Surrogate-model predictions

[ML-r2SCAN+rVV10] Imma Ca₃GeO(110) on Pbam Pb₃O₄(110): work of interfacial separation = 2.1 J/m2
[ML-r2SCAN+rVV10] P6₃mc MoN(112̄0) on P4̄m2 AlGaAs₂(100) [zincblende (110)] (remark: this method failed a lab check: work of separation): work of interfacial separation = 1.82 J/m2
[ML-r2SCAN+rVV10] C2/c SnNb₂O₆(100) on Immm RbO(011): work of interfacial separation = 0.47 J/m2
[ML-r2SCAN+rVV10] P6̄m2 ZrTe(101̄1) on F4̄3m CdSe(110) (remark: this method failed a lab check: work of separation): work of interfacial separation = 1.54 J/m2
[ML-r2SCAN+rVV10] P-3m1 Mg3Sb2(01-11) on Fm-3m Mg2Sn(111): work of interfacial separation = 0.54 J/m2
[ML-r2SCAN+rVV10] C2/m TaAs2(10-1) on P63/mmc Mg(0001): work of interfacial separation = 1.42 J/m2
[ML-r2SCAN+rVV10] P6/mmm LaCu₂(0001) on Pm3̄n W(111): work of interfacial separation = 4.72 J/m2
[ML-r2SCAN+rVV10] Pm3̄m PrB₆(111) on C2/m NbSb₂(001): work of interfacial separation = 2.16 J/m2
[ML-r2SCAN+rVV10] P6₄22 TaSi₂(0001) on R3̄c TeO₃(0001) (remark: this method failed a lab check: work of separation): work of interfacial separation = 5.24 J/m2
[ML-r2SCAN+rVV10] Pnma CoB(210) on Fm3̄m Rh(100): work of interfacial separation = 4.63 J/m2
[ML-r2SCAN+rVV10] Fm3̄m LaTe(100) on Fm3̄m Al(110): work of interfacial separation = 1.08 J/m2
[ML-r2SCAN+rVV10] Pm3̄n W(111) on R3̄m KLaO₂(0001) (remark: this method failed a lab check: work of separation): work of interfacial separation = 0.53 J/m2
[ML-r2SCAN+rVV10] P63/mmc Mg(0001) on I41/amd SrCu2O2(100) (remark: this method failed a lab check: work of separation): work of interfacial separation = 0.99 J/m2
[ML-r2SCAN+rVV10] R3̄c Ti₂O₃(011̄2) on Pm3̄n Nb₃Sn(100): work of interfacial separation = 2.62 J/m2
[ML-r2SCAN+rVV10] Pm3̄m SrTl(110) on P3̄m1 Nd₂O₂Se(0001) (remark: this method failed a lab check: work of separation): work of interfacial separation = 0.77 J/m2
[ML-r2SCAN+rVV10] Fm3̄m Co₂FeAl(111) on Fm3̄m CeO₂(111) (remark: this method failed a lab check: work of separation): work of interfacial separation = 2.9 J/m2
[ML-r2SCAN+rVV10] Pnma LaLuO₃(100) on Fm3̄m PbS(110): work of interfacial separation = 1.03 J/m2
[ML-r2SCAN+rVV10] TiB(101) covered by Y(0001) (remark: this method has passed no lab check, and failed one on pairs that react): work of separation (WoS) = 3.28 J/m2
[ML-r2SCAN+rVV10] Pm3̄m NbRh₃(110) on Fd3̄m MgAl₂O₄(110) (remark: this method failed a lab check: work of separation): work of interfacial separation = 2.11 J/m2
[ML-r2SCAN+rVV10] Pnma SrNbO3(100) on Ia-3 La2O3(110) (remark: this method failed a lab check: work of separation): work of interfacial separation = 1.4 J/m2
[ML-r2SCAN+rVV10] P3̄1c Ti₃O(101̄0) on Pm3̄m HoTl(111): work of interfacial separation = 2.79 J/m2
[ML-r2SCAN+rVV10] P4̄2₁c Pd₄Se(100) on P6₃/mmc MgMoN₂(101̄0) (remark: this method failed a lab check: work of separation): work of interfacial separation = 2.35 J/m2
[ML-r2SCAN+rVV10] Pm3̄m HoRh(110) on P4₁32 Mo₃Al₂C(110): work of interfacial separation = 3.42 J/m2
[ML-r2SCAN+rVV10] P6₃/mmc Cd(101̄1) on P4/nmm ZrSiS(001): work of interfacial separation = 0.69 J/m2